A fitted model's guesses for possibly hypothetical materials (not simulated directly):

[ML-r2SCAN+rVV10] trigonal KRb2H3 (P-3m1): estimated band gap = 3.34 eV
[ML-DFT (r2SCAN)] monoclinic Y2O2(O2) (C2/m): electron effective mass = 1.37 m_e
[ML-DFT (r2SCAN)] RuHf/amorphous ZrO2 (remark: a learned potential made the glass; this method failed a lab check): effective work function = 3.84 eV
[ML-r2SCAN+rVV10] a-SnO2–Ga2O3–GeO2 (86.2 mol% SnO2, 10.5 mol% Ga2O3, 3.3 mol% GeO2) (remark: a learned potential made the glass): Young's modulus = 129 GPa
[ML-DFT (r2SCAN)] tetragonal Li4Ag6Au15N40 (I4_1/amd): formation energy = 0.26 eV/atom
[ML-r2SCAN+rVV10] 2L-Ni2BiSe2 (remark: this method failed a lab check): work of separation = 0.483 J/m²
[ML-DFT (r2SCAN)] Ti3Hf/amorphous HfO2 (remark: a learned potential made the glass): unrelaxed work of separation = 4.13 J/m²
[ML-r2SCAN, quasi-harmonic to first order] tetragonal Er7Os4Ag3 (P4/mmm): mean linear thermal expansion at 300 K by r2SCAN = 9.8 10⁻⁶/K
[ML-DFT (r2SCAN)] ω-Hf, dilute solid solution of germanium: heat of solution from its element = -0.61 eV
[ML-r2SCAN+rVV10] Cu(001)–InTaO4(−111) interface (remark: this method failed a lab check): work of separation = 1.26 J/m²
[ML-r2SCAN+rVV10 with HSE06 band edges] Cu3Au(111) on CaTiO3(100) (orthorhombic perovskite structure): electron barrier = 0.28 eV
[ML-r2SCAN with HSE06 band edges] Ga3AlN4 (Pm), Co on Ga's site (remark: further charges may be stable): transition level above valence band (0/-1) = 2.05 eV
[ML-DFT (r2SCAN)] tetragonal Ta4Re4C (P4/mmm), single Re ↔ Ta site swap, charge: 0: energy to exchange two nearby atoms = 1.77 eV
[ML-RPBE] (011) orthorhombic Ti4Si surface (Ibam): adsorption energy of O by RPBE = -3.08 eV
[ML-HSE06 + SOC] In0.5625Al0.4375As0.3125P0.6875/InAlAs (In content 68.75%) interface, (001) orientation, at the in-plane lattice constant of GaSb (remark: this method failed a lab check): hole barrier from the first layer into the second = -0.15 eV
[ML-r2SCAN with HSE06 band edges] trigonal Li2CeAs2 (P-3m1), yttrium incorporated on the cerium sublattice (remark: further charges may be stable): transition level above valence band (0/-1) = 0.14 eV